Estimates, from a fitted model

Columns: ML-estimated E_g [eV]; ML-estimated high-frequency dielectric constant; ML-estimated Debye temperature [K]; ML-estimated bulk modulus B [gigapascals]; ML-estimated elastic modulus [GPa]
BaMg0.96Cu0.04TeF: 2.14, 4.9, 229, 42.8, 58
Cs2MnCr2O8: 1.12, 3.8, 233, 27.8, 33.7
ZrTe0.11Se1.89: 0.87, 10, 221, 36.9, 56
CrAgTe2: 0.04, 14, 143, 45.6, 48.4
K2Ce(AsO4)2: 2.67, 2.9, 323, 46.3, 63
CsCa0.99Tm0.01I3: 5.11, 3.3, 118, 13.0, 17.0
Zn2GeTe4: 0.87, 10, 205, 34.4, 48.0
Cs3ZnH4.6F0.4: 4.27, 3.0, 168, 12.7, 20.3
LiCdAsS4 [I-4]: 2.71, 5.1, 240, 30.0, 36.7
MgP8SiZn9: 1.71, 9, 371, 77, 109
RbAu0.6Ga0.4Cl4: 2.27, 3.0, 136, 12.9, 15.0
Zn1.1Ga1.8Ge0.06Ti0.04O4: 4.45, 3.5, 534, 181, 198
Ge4.95Sn0.05Te7: 0.84, 18, 158, 25.2, 30.1
Sr2TeO: 3.19, 4.7, 210, 51, 60
Sn(WO4)2 [P2_13]: 3.99, 3.2, 311, 74, 80
YbGdSe3: 1.32, 9, 209, 67, 75